Rough figures, taken from calculations and perturbed at random.

The approximate r²SCAN+rVV10 with HSE06 band edges value of the hole barrier from the lower sheet into the upper for monolayer PtTeS stacked on monolayer phosphorene (remark: unreliable, as it has next to no gap; this method failed a lab check: barrier for holes) is about 1.4 eV.
With approximate DFT-HSE06, the transition level below conduction band (0/-1) for Lu on Hf's site next to W on Hf's site in monoclinic HfO2 (P21/c) is 2.14 eV.
If you need the segregation energy (from the interior of Si) for Be_Si at the GaP/Si(001) heterointerface (0.84×10¹⁴ atoms/cm²), approximate DFT-r2SCAN gives -1.47 eV.
Modelling Li_i at the Ge/Si(001) heterointerface (1.69×10¹⁴ atoms/cm²) with approximate DFT-HSE06, one finds that the segregation energy (from the interior of Ge) is about -0.02 eV.
Question: For a silicon–oxygen divacancy (Vac_Si–Vac_O) in sinoite (Si2N2O) (remark: v_Si can rearrange into a lower defect), what is the binding energy (positive if they attract) (v_O(0) + v_Si(0) → v_O–v_Si(0)) in approximate DFT-r2SCAN? Answer: 3.4 eV.
Estimated migration barrier (within the (0 0 1) plane) for interstitial lithium (Li_i) diffusion in bulk 2H-WSe2 (P63/mmc, #194, charge state +1) (approximate DFT-HSE06): 0.50 eV.
Entry for Ga on Zr's site next to interstitial F in monoclinic ZrO2 (P21/c) (remark: the host may rearrange around F_i(0); F_i can rearrange into a lower defect): approximate DFT-HSE06 binding energy (positive if they attract) (between neutral defects) = about 2.0 eV.
Going by approximate r²SCAN+rVV10 with HSE06 band edges, the conduction offset (film less substrate) for a film of cubic C(111) on cubic CeO2(111) should be about 3.1 eV.
Within approximate HSE06 + SOC, the hole barrier from the first layer into the second for the GaP0.625As0.375–GaP heterointerface grown on GaP(001) comes to about 0.5 eV.
With the approximate DFT-r2SCAN functional, the migration barrier (along [0 0 1]) for interstitial lanthanum (La_i) diffusion in β-Si3N4 (P63/m, #176, charge state +3) works out to 0.57 eV.
